ML estimates for known or invented materials (not simulated directly):

According to an ML model of a learned potential, amorphous arsenic-tellurium (57 at.% As and 43 at.% Te) has a ρ of 5.25 g/cc.

At the ML-r²SCAN level, a-ZrO2 with a crystalline Ni3Ir overlayer, with 7 O/nm² at the interface (remark: a learned potential made the glass; this method failed a lab check) shows an effective work function (EWF) of 5.66 eV.

At the ML-HSE level, MgBe3Se4 in P-43m shows an estimated energy gap of 3.65 eV.

According to ML-r²SCAN, K2AsH in Cmcm has an estimated energy gap of 1.38 eV.

According to ML-r2SCAN+rVV10 with HSE06 band edges, Cu(001) on a Si3N4(10−10) (α-silicon nitride type) substrate has an n-type barrier height of 4.03 eV.

At the ML-r2SCAN+rVV10 level, P-4m2 Ga2AsP(001) [zincblende (100)] on Pm-3n Nb3Sn(100) (remark: this method failed a lab check) shows a separation work of 2.95 J/m2.

At the ML-r2SCAN+rVV10 level, cubic CaO(100) on cubic Cu(110), coincidence cell 3 (remark: this method failed a lab check) shows a separation work of 1.19 J/m2.

At the ML-HSE level, a Li dopant on a Mg site in Mg2P2O7 in C2/m (remark: further charges may be stable) shows a (−1/0) defect level above the top of the valence band of 0.81 eV.

According to ML-r²SCAN, Nb6InCu in Pm-3 has an estimated energy gap of 0.00 eV.

According to ML-r2SCANh, La2Hf2O5Se2 in I4/mmm (remark: without LO-TO splitting) has a maximum zone-center phonon frequency (no LO-TO splitting) of 857 cm⁻¹.

At the ML-r²SCAN level, In26CN27 in F-43m shows a Drude plasma frequency calculated with r2SCAN of 1.76 eV.

At the ML-r²SCAN level, Rb2AuSb7 in P4mm shows a bulk modulus K of 23.4 GPa.

At the ML-r2SCAN+rVV10 level, Al(001) on SrF2(110) (fluorite structure) (remark: this method failed a lab check) shows an ideal work of separation (W_sep) of 0.46 J/m2.

According to ML-r2SCAN+U, Sr3Mn4Fe3Cu6O17 in P-1 has a hole mass of 4.5 m_e.

At the ML-r2SCAN with HSE06 band edges level, a N dopant on an O site in SrWO4 in P-421m (remark: further charges may be stable) shows a (−1/0) defect level above the top of the valence band of 2.31 eV.

According to ML-r2SCAN+rVV10 with HSE06 band edges, TiAl(101) on a β-YF3-structured YF3(001) substrate has an n-type barrier height of 3.34 eV.

At the ML-r²SCAN level, Zr6AuBi in Pm-3 shows an ωp of 2.90 eV.

At the ML-r2SCANh level, ZnI2Cl in C2 shows a heat of formation of -0.79 eV/atom.

According to ML-r2SCAN with hybrid band edges, a-Sr0.8Ge0.2O1.2 deposited on GaN (remark: a learned potential made the glass; this method failed a lab check) has a CBO (Sr0.8Ge0.2O1.2 minus GaN) of 1.32 eV.

At the ML-rev-vdW-DF2 level, Y2CuSe4 in C2/m shows a heat of formation of -1.39 eV/atom.

According to ML-r²SCAN, ScNi2 on AlGaN2(0001) has an interface energy per unit area of 0.15 J/m2.

According to ML-r²SCAN, the (0001) InSbTe3 surface in R3m has a surface energy σ of 0.06 J/m2.

According to ML-HSE, Cs2LiAlBr6 in Fm-3m has an estimated energy gap of 3.81 eV.

At the ML-r2SCAN+rVV10 level, amorphous Ni92Ge8 oxynitride with 76% N (remark: a learned potential made the glass) shows a ρ of 5.89 g/cc.